# ML estimates for real and hypothetical materials (not calculations)

monoclinic VSbS₅ [Cc, #9] | ML-r2SCANh | static dielectric constant 11.4
orthorhombic K₉Tl₇Zn₂₈Au₃ [Pmm2, #25] | ML-r2SCAN meta-GGA | bulk modulus 33.4 GPa
tetragonal Li₂Cr₃AuF₁₅ [P4/nmm, #129] | ML-r2SCAN+U | electron effective mass 8.6 m_e
cubic Sc₃Pd₂₀Ge₆ [Fm-3m, #225] | ML-DFT (PBEsol) | formation energy -0.66 eV/atom
rhombohedral In₂Ge₃N₄ [R-3m, #166] | ML-r2SCAN meta-GGA | estimated band gap 0.00 eV
monoclinic Ge₅Te₃ [C2/m, #12], (1 3 -3)-oriented surface | ML-r2SCAN+rVV10 | work function 4.58 eV
Ti₂AlN(0001) (P6₃/mmc) deposited on GaP(110) (F-43m) | ML-r2SCAN+rVV10 with HSE06 band edges (remark: this method failed a lab check) | electron barrier 0.96 eV
Zr7FeSi14Ge2Ir2Rh14 [R-3m] | ML-r2SCAN meta-GGA | bulk modulus 200 GPa
tetragonal Cs₂K₂FeB₃Cl₁₆ [I-42m, #121] | ML-r2SCAN+U+rVV10 | electron effective mass 32 m_e
Ru(0001)/diamond-type C(111) stack | ML-r2SCAN+rVV10 (remark: this method failed a lab check) | work of separation 2.70 J/m²
monoclinic TiRuIrPt [P2/m, #10], (1 0 0)-oriented surface | ML-r2SCAN meta-GGA | adsorption energy of OH by r2SCAN -1.04 eV
orthorhombic Mg₂Mn₃Bi₂O₁₀ [Cmcm, #63] | ML-r2SCAN+U | shear modulus 60 GPa
amorphous LaNbO4 on InAlAs2 | ML-r2SCAN with hybrid band edges (remark: a learned potential made the glass; this method failed a lab check) | electron barrier 1.20 eV
tetragonal AgZn₂InTe₄ [I-42m, #121], Ge_In defect | ML-r2SCAN+rVV10 with HSE06 band edges (remark: further charges may be stable) | transition level above valence band (0/-1) 1.20 eV
TaN(110)/ML SnO junction | ML-r2SCAN+rVV10 | unrelaxed work of separation 1.92 J/m²
hexagonal MgO [P6₃mc, #186], Oᵢ defect, in the growth that favours it most | ML-r2SCAN+rVV10 with HSE06 band edges (remark: further charges may be stable) | formation energy with Fermi level in mid gap 2.77 eV
RbReO4 [Pnma], (211) surface | ML-r2SCAN meta-GGA | surface energy 0.18 J/m2
monoclinic RbSrFe₃O₆ [P2₁, #4] | ML-r2SCAN+U | electron effective mass 28 m_e
Pm-3m ScAl3(111) on Pm-3m BaZrO3(100) | ML-r2SCAN+rVV10 with HSE06 band edges (remark: this method failed a lab check) | electron barrier 0.88 eV
Re(0001)/BaO(001) stack | ML-r2SCAN+rVV10 with HSE06 band edges | electron barrier 0.95 eV
orthorhombic RbCaF₃, Fᵢ defect | ML-DD-RSH-CAM (remark: further charges may be stable) | transition level above valence band (0/-1) 4.74 eV
hexagonal NaNi₂SnTe₂ [P-6m2, #187] | ML-r2SCAN meta-GGA | shear modulus 21.7 GPa
triclinic Ca₂In₄Sb₃P [P-1, #2] | ML-G0W0 with spin-orbit coupling | estimated band gap 0.67 eV
Ni(111)/ML WSSe (S side down) junction | ML-r2SCAN+rVV10 | unrelaxed work of separation 1.26 J/m²
tetragonal AgGa₂SbSe₂ [I-4m2, #119], Sr_Ag defect | ML-HSE06 hybrid DFT (remark: further charges may be stable) | transition level above valence band (+1/0) 0.63 eV
orthorhombic YMnRh₂ [Immm, #71], (1 0 3)-oriented surface | ML-r2SCAN meta-GGA | work function 3.69 eV
Pt₂Ga₃/BP(110) | ML-r2SCAN with HSE06 band edges (remark: this method failed a lab check) | electron barrier 1.42 eV
cubic TmMg₃ [Pm-3m, #221], (1 1 1)-oriented surface | an ML model of the study of adsorption in HSE06+D4 (starting from r2SCAN's structures) | adsorption energy of H by HSE06+D4 -0.91 eV
largely disordered Au₃Lu deposited on HfO₂ | ML-r2SCAN meta-GGA (remark: a learned potential made the glass; this method failed a lab check) | effective work function 3.92 eV
Hf4ZrC4 [C2/m], (001) surface | ML-BEEF-vdW, on RPBE's structures | adsorption energy of O by BEEF-vdW -3.47 eV
RbGeO3 [R-3m] | ML-HSE06 hybrid DFT | estimated band gap 3.53 eV
Sb₂S₃(100) (Pnma)/Ba₂TiO₄(10-1) (P2₁/c) junction | ML-r2SCAN+rVV10 with HSE06 band edges | valence offset (film less substrate) 1.69 eV